Estimates from a network trained on simulations for materials that may not exist (not calculations).

## monoclinic ScBiSe3 (#11), 300 K
ML-r2SCAN+rVV10 results
lattice thermal conductivity: 2.16 W m⁻¹ K⁻¹

## orthorhombic SrMg2Cd3S6 (#62), 300 K
ML-DFT (r2SCAN) results
lattice thermal conductivity: 0.99 W m⁻¹ K⁻¹

## orthorhombic Sr2Sc2Te5 (#62), 300 K
ML-r2SCAN+rVV10 results
lattice thermal conductivity: 1.00 W m⁻¹ K⁻¹

## Sr2Si3O8 (P21), at 300 K
ML-DFT (r2SCAN) results
lattice thermal conductivity: 1.88 W m⁻¹ K⁻¹

## orthorhombic Cd3OS2 (#43), 300 K
ML-r2SCAN+rVV10 results
lattice thermal conductivity: 3.13 W m⁻¹ K⁻¹

## cubic Be3As2 (#206), 300 K
ML-DFT (r2SCAN) results
lattice thermal conductivity: 15.8 W m⁻¹ K⁻¹

## monoclinic LaB2ScO6 (#15), 300 K
ML-DFT (r2SCAN) results
lattice thermal conductivity: 3.11 W m⁻¹ K⁻¹

## ZnPtTeO6 (P-31c), at 300 K
ML-DFT (r2SCAN) results
lattice thermal conductivity: 9.9 W m⁻¹ K⁻¹

## Th7ZrN8H8 (P-1), at 300 K
ML-DFT (r2SCAN) results
lattice thermal conductivity: 8.4 W m⁻¹ K⁻¹

## monoclinic V3(O2)F13 (#5), 300 K
ML-r2SCAN+U results
lattice thermal conductivity: 0.92 W m⁻¹ K⁻¹

## orthorhombic HoTeF (#62), 300 K
ML-DFT (r2SCAN) results
lattice thermal conductivity: 2.56 W m⁻¹ K⁻¹

## monoclinic NiAl2I8 (#15), 300 K
ML-r2SCAN+U+rVV10 results
lattice thermal conductivity: 0.49 W m⁻¹ K⁻¹

## SrCaCo2C4Br6O6 (C2/m), at 300 K
ML-r2SCAN+U results
lattice thermal conductivity: 0.70 W m⁻¹ K⁻¹

## tetragonal Sm2Ti2O5S2 (#139), 300 K
ML-DFT (r2SCAN) results
lattice thermal conductivity: 5.5 W m⁻¹ K⁻¹

## HgZnS2 (I-42d), at 300 K
ML-DFT (r2SCAN) results
lattice thermal conductivity: 1.20 W m⁻¹ K⁻¹

## KCr3O8 (C2/m), at 300 K
ML-r2SCAN+U results
lattice thermal conductivity: 1.62 W m⁻¹ K⁻¹